Output of a DFT surrogate:

ML-r2SCAN with HSE06 band edges run on monoclinic ZnBe2S3 [Cc], substitutional C on the S site (C(S)), optimal growth conditions for forming the defect (remark: further charges may be stable) finished: formation energy for E_F in the middle of the band gap = 3.07 eV
ML-r2SCAN with HSE06 band edges run on tetragonal MgCuSeH [P4/nmm], substitutional Au on the Mg site (Au(Mg)), optimal growth conditions for forming the defect (remark: further charges may be stable) finished: formation energy for E_F in the middle of the band gap = 0.95 eV
ML-r2SCAN with HSE06 band edges run on tetragonal Cu4SiP8 [I41/a], interstitial Rb (Rb(i)), optimal growth conditions for forming the defect (remark: further charges may be stable) finished: formation energy for E_F in the middle of the band gap = 4.62 eV
an ML model of the study of a defect (r2SCAN, against HSE06's band edges, with one trapped carrier's self-interaction removed) run on triclinic K4Ba2TeMo4O19 [P-1], substitutional Na on the Ba site (Na(Ba)) (remark: further charges may be stable) finished: E_f(defect) at E_F = (E_V + E_C)/2 for the most favorable chemical potentials = 0.63 eV
an ML model of the study of a defect (r2SCAN, against HSE06's band edges) run on tetragonal CuGaSiSe4 [I-4], Se vacancy (V(Se)) (remark: further charges may be stable) finished: E_f(defect) at E_F = (E_V + E_C)/2 for the most favorable chemical potentials = 1.98 eV
an ML model of the study of a defect (r2SCAN+rVV10, against HSE06's band edges) run on trigonal Bi2Ge2S5 [P-3m1], S on the Ge site (S(Ge)) (remark: further charges may be stable) finished: E_f(defect) at E_F = (E_V + E_C)/2 for the most favorable chemical potentials = 0.84 eV
an ML model of the study of a defect (r2SCAN+rVV10, against HSE06's band edges) run on BiSb3Se6 [R-3m], interstitial F (remark: further charges may be stable) finished: E_f(defect) at E_F = (E_V + E_C)/2 for the most favorable chemical potentials = 0.64 eV
an ML model of the study of a defect (r2SCAN, against HSE06's band edges, with one trapped carrier's self-interaction removed) run on triclinic Bi14MoO24 [P1], interstitial H (H(i)) (remark: further charges may be stable) finished: E_f(defect) at E_F = (E_V + E_C)/2 for the most favorable chemical potentials = 0.13 eV
ML-r2SCAN+rVV10 with HSE06 band edges run on orthorhombic hafnium trisulfide [Cmcm], substitutional O on the S site (O(S)), optimal growth conditions for forming the defect (remark: further charges may be stable) finished: formation energy for E_F in the middle of the band gap = 1.41 eV
ML-r2SCAN with HSE06 band edges run on rhombohedral Ba2Hf7O16 [R-3], Ba on the Hf site (Ba(Hf)), optimal growth conditions for forming the defect (remark: further charges may be stable) finished: formation energy for E_F in the middle of the band gap = 2.23 eV
ML-r2SCAN with HSE06 band edges run on trigonal Ba3ZnTiWO9 [P3m1], Ba on the W site (Ba(W)), optimal growth conditions for forming the defect (remark: further charges may be stable) finished: formation energy for E_F in the middle of the band gap = 4.78 eV
an ML model of the study of a defect (r2SCAN, against HSE06's band edges) run on tetragonal CdHgSi2As4 [I-4], substitutional Fe on the As site (Fe(As)) (remark: further charges may be stable) finished: E_f(defect) at E_F = (E_V + E_C)/2 for the most favorable chemical potentials = 2.11 eV
an ML model of the study of a defect (r2SCAN, against HSE06's band edges) run on monoclinic LiAlSi2As4 [Pc], substitutional Ga on the Al site (Ga(Al)) (remark: further charges may be stable) finished: E_f(defect) at E_F = (E_V + E_C)/2 for the most favorable chemical potentials = -0.07 eV
an ML model of the study of a defect (r2SCAN, against HSE06's band edges) run on tetragonal Ba9Sn4O17 [I-4], substitutional La on the Sn site (La(Sn)) (remark: further charges may be stable) finished: E_f(defect) at E_F = (E_V + E_C)/2 for the most favorable chemical potentials = 0.97 eV
ML-r2SCAN with HSE06 band edges run on orthorhombic Sr2MnS3 [Pmn21], substitutional Pr on the Sr site (Pr(Sr)), optimal growth conditions for forming the defect (remark: further charges may be stable) finished: formation energy for E_F in the middle of the band gap = -0.25 eV
ML-r2SCAN+rVV10 with HSE06 band edges run on cubic Ca3CdS4 [P-43m], substitutional Dy on the Cd site (Dy(Cd)), optimal growth conditions for forming the defect (remark: further charges may be stable) finished: formation energy for E_F in the middle of the band gap = 0.39 eV
ML-r2SCAN+rVV10 with HSE06 band edges run on HgCd3Se4 [Pmn21], In on Cd's site, in the growth that favours it most (remark: further charges may be stable) finished: formation energy for E_F in the middle of the band gap = -0.34 eV
ML-r2SCAN with HSE06 band edges run on orthorhombic strontium orthostannate [Cmce], substitutional La on the Sr site (La(Sr)), optimal growth conditions for forming the defect (remark: further charges may be stable) finished: formation energy for E_F in the middle of the band gap = -0.74 eV
an ML model of the study of a defect (r2SCAN, against HSE06's band edges) run on orthorhombic Cd4SeS3 [Pmn21], interstitial Cu (Cu(i)) (remark: further charges may be stable) finished: E_f(defect) at E_F = (E_V + E_C)/2 for the most favorable chemical potentials = 0.65 eV
an ML model of the study of a defect (r2SCAN, against HSE06's band edges, with one trapped carrier's self-interaction removed) run on tetragonal Mg2SeO [P-4m2], substitutional F on the O site (F(O)) (remark: further charges may be stable) finished: E_f(defect) at E_F = (E_V + E_C)/2 for the most favorable chemical potentials = -0.51 eV
ML-r2SCAN with HSE06 band edges run on monoclinic Ca3B2S6 [C2/c], B on the S site (B(S)), optimal growth conditions for forming the defect (remark: further charges may be stable) finished: formation energy for E_F in the middle of the band gap = 4.58 eV
ML-r2SCAN with HSE06 band edges run on In4Sn3O12 [P1], Bi on Sn's site, in the growth that favours it most (remark: further charges may be stable) finished: formation energy for E_F in the middle of the band gap = 0.68 eV
ML-r2SCAN+rVV10 with HSE06 band edges run on orthorhombic copper antimony disulfide [Pnma], interstitial H (H(i)), optimal growth conditions for forming the defect (remark: further charges may be stable) finished: formation energy for E_F in the middle of the band gap = 1.59 eV
ML-r2SCAN+rVV10 with HSE06 band edges run on cubic strontium selenide [Fm-3m], Se vacancy (V(Se)), optimal growth conditions for forming the defect (remark: further charges may be stable) finished: formation energy for E_F in the middle of the band gap = -0.52 eV